# Learned estimates of DFT results for known or invented materials (not simulated directly)

[ML-PBEsol + SOC] Sn7Cu2Fe4Hf3 (Amm2): electrical resistivity at 300 K = 97 uOhm cm
[ML-PBEsol] Zn4YB (P6/mmm): electrical resistivity at 300 K = 19.2 uOhm cm
[ML-r2SCAN] Rh2PtCo3ZnSc4 (Amm2): electrical resistivity at 300 K = 37.6 uOhm cm
[ML-r2SCAN] Mo4NbN3 (C2/m): electrical resistivity at 300 K = 44.0 uOhm cm
[ML-PBEsol] CoCdB4 (Pbam): electrical resistivity at 300 K = 26.6 uOhm cm
[ML-r2SCAN] Nb6Si5 (Ibam): electrical resistivity at 300 K = 113 uOhm cm
[ML-r2SCAN] Pd45Ga6Al4Mn3Mg2 (P4/m): electrical resistivity at 300 K = 26.3 uOhm cm
[ML-r2SCAN] ScCu2Ge2 (I4/mmm): electrical resistivity at 300 K = 14.3 uOhm cm
[ML-r2SCAN] PrNiGa (Pnma): electrical resistivity at 300 K = 93 uOhm cm
[ML-PBEsol + SOC] PtNb3 (Pm-3n): electrical resistivity at 300 K = 167 uOhm cm
[ML-r2SCAN] Ta4MnInFe3Co (P-6m2): electrical resistivity at 300 K = 113 uOhm cm
[ML-PBEsol + SOC] HfNb5SbPdC4 (P-4m2): electrical resistivity at 300 K = 43.5 uOhm cm